At the ML-HSE06 with spin–orbit coupling level, the SiGe (Ge content 96.875%)/SiGe (Ge content 25%) heterojunction, (001) orientation, at the in-plane lattice constant of Si$_{0.75}$Ge$_{0.25}$ (remark: this method failed a lab check) shows a hole barrier from the first layer into the second of 0.75 eV.
According to ML-HSE06 with spin–orbit coupling, the InAlP (In content 56.25%)/In$_{0.75}$Al$_{0.125}$Ga$_{0.125}$As heterojunction, (001) orientation, at the in-plane lattice constant of In$_{0.875}$Al$_{0.125}$P (remark: this method failed a lab check) has a hole barrier from the first layer into the second of -0.63 eV.
According to ML-HSE06 with spin–orbit coupling, the SiGe (Ge content 31.25%)/SiGe (Ge content 93.75%) heterojunction, (110) orientation, at the in-plane lattice constant of AlAs$_{0.3125}$P$_{0.6875}$ (remark: this method failed a lab check) has a hole barrier from the first layer into the second of -0.64 eV.
According to ML-HSE06 with spin–orbit coupling, the AlAsSb (Sb content 37.5%)/Al$_{0.9375}$Ga$_{0.0625}$As$_{0.6875}$Sb$_{0.3125}$ heterojunction, (001) orientation, at the in-plane lattice constant of InAs (remark: this method failed a lab check) has a hole barrier from the first layer into the second of -0.01 eV.
At the ML-HSE06 with spin–orbit coupling level, the AlGaN (Al content 18.75%)/In$_{0.1875}$Al$_{0.125}$Ga$_{0.6875}$N heterojunction, (10−10) orientation, at the in-plane lattice constant of GaN (remark: this method failed a lab check) shows a hole barrier from the first layer into the second of -0.21 eV.
According to ML-HSE06 with spin–orbit coupling, the GaAsSb (Sb content 75%)/Al$_{0.5625}$Ga$_{0.4375}$As$_{0.8125}$Sb$_{0.1875}$ heterojunction, (001) orientation, at the in-plane lattice constant of Al$_{0.6875}$Ga$_{0.3125}$As (remark: this method failed a lab check) has a hole barrier from the first layer into the second of 0.92 eV.
According to ML-HSE06 with spin–orbit coupling, the aluminum arsenide/GaAsSb (Sb content 12.5%) heterojunction, (110) orientation, at the in-plane lattice constant of In$_{0.41}$Al$_{0.59}$As (remark: this method failed a lab check) has a hole barrier from the first layer into the second of -0.69 eV.
At the ML-HSE06 with spin–orbit coupling level, the indium arsenide/CdSSe (Se content 31.25%) heterojunction, (001) orientation, at the in-plane lattice constant of InP (remark: this method failed a lab check) shows a hole barrier from the first layer into the second of 1.24 eV.